Machine-learning estimates, not calculations

Q: What does estimated HSE06 give for Ni on C's site next to Sb on C's site in 4H-SiC?
A: The binding energy for Ni_C(-2) + Sb_C(+1) → Ni_C–Sb_C(-1) is 0.92 eV.

Q: What does ML-HSE06 give for Ag substituting for Hf paired with a Cu_i interstitial in monoclinic HfO2?
A: The pair binding energy at total charge -4 is 0.18 eV.

Q: What does estimated r2SCAN give for the interstitial Pd atom in charge state +4 in Ga2O3 (β-phase)?
A: The energy barrier for diffusion (excluding formation) is 1.5 eV.

Task: estimate the estimated HSE06 result for tellurium on the germanium site paired with substitutional tellurium on the germanium sublattice in diamond-cubic Ge.
Answer: binding energy (Fermi level at mid-gap) -0.88 eV

Q: What does ML-estimated HSE06 give for Na occupying one Ce site and an empty Ce lattice site on neighbouring sites in fluorite CeO2?
A: The binding energy (positive if they attract) (Fermi level at mid-gap) is -0.17 eV.

Q: What does ML-predicted r2SCAN give for the interstitial Ta atom in charge state 0 in GaSb [F-43m] (zinc-blende)?
A: The kinetic barrier to long-range diffusion is 1.3 eV.

Task: estimate the ML-HSE06 result for P on S's site next to interstitial Cu in bulk 2H-MoS2.
Answer: binding energy for E_F pinned at the conduction band's bottom 0.53 eV

Task: estimate the ML-HSE06 result for the Mn_Ga-Zn_Ga pair in hexagonal GaN.
Answer: neutral complex dissociation energy 1.19 eV

Q: What does ML-estimated HSE06 give for Ga(i) in the +1 charge state in bixbyite In2O3?
A: The long-range migration barrier is 1.14 eV.

Q: What does ML-HSE06 give for the B_Ti-Ge_Ti pair in tetragonal SrTiO3 (remark: shallow levels aren't counted)?
A: The transition level above valence band (0/-1) is 0.62 eV.

Q: What does ML-estimated HSE06 give for a single Mo atom replacing Y next to Si at a site normally held by O in bixbyite Y2O3?
A: The binding energy in the neutral charge state is 2.74 eV.

Q: What does ML-predicted HSE06 give for a Ge atom occupying a C site next to a Co_i interstitial in C [Fd-3m]?
A: The pair binding energy for a Fermi level at the conduction band's bottom is 0.69 eV.